# Machine-learning estimates for materials that may not exist (not calculations)

When trigonal WPdSrS₆ (P312, no. 149) is calculated with ML-r²SCAN, the distance to the next conduction band is 0.30 eV.
We ran ML-r²SCAN on orthorhombic AlO₄N (Pbca, no. 61) and found that its r2SCAN gap without the coupling is 3.80 eV.
We ran ML-r2SCAN+U on ZnMoTiO5 (P-1) and found that its magnetic moment is 0.001 μB per atom.
We ran ML-r²SCAN on CaAlTaO5 (C2/c) and found that its elastic constant (C33) is 241 GPa.
When orthorhombic Si₂Se₃ (Pnma, no. 62) (300 K) is calculated with ML-r²SCAN, the lattice thermal conductivity (c) is 1.22 W/(m K).
When monoclinic GaTi₂Zr (P2/m, no. 10) is calculated with ML-r²SCAN, the interband ε2 (1.25 eV) is 34.0.
We ran ML-r2SCAN shifted to the HSE06 gap on tetragonal AlAgSiO₄ (I-4, no. 82) and found that its onset of direct absorption at 1 per μm is 5.10 eV.
We ran ML-r2SCAN shifted to the HSE06 gap on monoclinic AlCoNaSe₃ (P2₁/m, no. 11) and found that its birefringence at 589 nm is 0.58.
When orthorhombic AsP (Cmc2₁, no. 36) is calculated with ML-r2SCAN+rVV10, the highest phonon frequency is 435 cm-1.
When MnAs(10-11) on a KH(110) substrate is calculated with ML-r2SCAN+rVV10, the shortest distance across is 1.71 Å.
We ran ML-r²SCAN on tetragonal W₄Zn₃FeLa₂ (P-4m2, no. 115) and found that its lowest plasma frequency is 1.44 eV.
We ran ML-r²SCAN on chalcopyrite Ga₀.₅Al₀.₅P and found that its widest phonon gap is 31 cm-1.
We ran ML-r²SCAN on rhombohedral Au₂Nb₅ (R3m, no. 160) and found that its resistivity times mean free path is 13.1 ×10⁻¹⁶ Ω m².
We ran ML-r²SCAN on monoclinic Zn₂TeO₃ (P2₁/c, no. 14) and found that its electron polaron mass is 1.75 m_e.
We ran ML-HSE06 on monoclinic ZnScF₅ (C2/c, no. 15) and found that its estimated band gap with spin-orbit coupling is 7.76 eV.
We ran ML-r²SCAN on SnGeSi2 (I-42d) and found that its hole polaron binding is 0.173 meV.